ZnCa2As2 (Cmc2_1, #36) by ML-r²SCAN+rVV10 and r²SCAN → maximum g_33 over all directions 142 mV m/N
Ga12PtTb4 (Im-3m, #229) by ML-r2SCAN → unscreened Drude plasma frequency ħω_p 3.47 eV